Machine-learning estimates, not calculations

Within ML-estimated DFT-HSE06, interstitial Ga next to interstitial O in β-Ga2O3 [C2/m] is found to have a binding energy (positive if they attract) (Ga_i(+3) + O_i(0) → Ga_i–O_i(+3)) of 0.46 eV.

Within surrogate DFT-HSE06, a Cu(Hf)-N(O) pair in monoclinic hafnia is found to have a binding energy (positive if they attract) (Fermi level at mid-gap) of -0.05 eV.

A Ga(Ge)-Zr(Ge) pair in diamond-cubic germanium was studied in estimated DFT-HSE06, where its binding energy (positive if they attract) (Ga_Ge(-1) + Zr_Ge(0) → Ga_Ge–Zr_Ge(-1)) equals -0.03 eV.

Within ML-estimated DFT-HSE06, a Ge(Zn)-Sn(Zn) pair in IGZO [P2/m] (ordered mixed crystal) is found to have a binding energy (positive if they attract) (Ge_Zn(+2) + Sn_Zn(+2) → Ge_Zn–Sn_Zn(+4)) of -1.22 eV.

Within estimated DFT-HSE06, an In(B)-S(N) pair in cubic boron nitride is found to have a binding energy (positive if they attract) (between neutral defects) of -0.39 eV.

A Ti(Al)-Na(i) pair in wurtzite aluminum nitride [P63mc] was studied in ML-predicted DFT-HSE06, where its binding energy (positive if they attract) (Ti_Al(-1) + Na_i(+1) + e⁻ → Ti_Al–Na_i(-1)) equals 1.21 eV.

Within ML-predicted DFT-HSE06, a Cu(i)-Li(i) pair in low quartz (silica) is found to have a binding energy (positive if they attract) (Cu_i(-1) + Li_i(+1) → Cu_i–Li_i(0)) of 1.95 eV.

Within ML-DFT-HSE06, K on W's site next to O on S's site in 2H-WS2 [P63/mmc] is found to have a binding energy (positive if they attract) (K_W(-3) + O_S(0) → K_W–O_S(-3)) of 1.06 eV.

Silicon incorporated on the zinc sublattice neighboring vanadium in an interstitial position in wurtzite zinc oxide [P63mc] was studied in ML-DFT-HSE06, where its binding energy (positive if they attract) (Si_Zn(+2) + vanadium_i(+2) → Si_Zn–vanadium_i(+4)) equals -1.6 eV.

A Be(In)-H(i) pair in CuAu-I ordered InGaAs2 (ordered mixed crystal) was studied in ML-estimated DFT-HSE06, where its binding energy (positive if they attract) (between neutral defects) equals 1.38 eV.

A C(As)-Cr(i) pair in zinc blende gallium arsenide was studied in ML-DFT-HSE06, where its binding energy (positive if they attract) (Fermi level at mid-gap) equals 0.53 eV.

A v(C)-Na(i) pair in carbon [Fd-3m] was studied in surrogate DFT-HSE06, where its binding energy (positive if they attract) (between neutral defects) equals 7.33 eV.